Predictions of a model fitted to DFT:

We ran ML-r²SCAN on AuAg3Ti4 (space group P4mm, #99) and found that its reflection dip wavelength λ_dip is 483 nm.

We ran ML-r²SCAN on SrEuMg2 (space group Fm-3m) and found that its reflection dip wavelength λ_dip is 632 nm.

We ran ML-r²SCAN on CuZr2HfGe2C (space group P-6m2, #187) and found that its reflection dip wavelength λ_dip is 519 nm.

We ran ML-r²SCAN on Cu4PtSc5 (space group P4/mmm, #123) and found that its reflection dip wavelength λ_dip is 446 nm.

We ran ML-r²SCAN on Ta4GeSnC2 (space group P-6m2, #187) and found that its reflection dip wavelength λ_dip is 459 nm.

We ran ML-r²SCAN on Pd6Ga31Hf3Yb6 (space group I4mm, #107) and found that its reflection dip wavelength λ_dip is 612 nm.

We ran ML-r²SCAN on Sn4ZnCu3Sr2 (space group P-4m2, #115) and found that its reflection dip wavelength λ_dip is 550 nm.

We ran ML-r²SCAN on NiGeCuSn (space group F-43m, #216) and found that its reflection dip wavelength λ_dip is 478 nm.

We ran ML-r²SCAN on Rh9Ir9AlNb4Sc (space group R3m, #160) and found that its reflection dip wavelength λ_dip is 651 nm.

We ran ML-r²SCAN on Pd3Rh5La2 (space group Ibam, #72) and found that its reflection dip wavelength λ_dip is 451 nm.

We ran ML-r²SCAN on Al4Cu2Ni2Ca3 (space group P-3m1, #164) and found that its reflection dip wavelength λ_dip is 540 nm.

We ran ML-r²SCAN on AgNiBa2P2 (space group R3m, #160) and found that its reflection dip wavelength λ_dip is 559 nm.